Surrogate-model predictions

According to ML-HSE06, N at an O site next to a Sn atom occupying a Hf site in monoclinic HfO2 has a binding energy for N_O(+2) + Sn_Hf(0) → N_O–Sn_Hf(+2) of 0.39 eV.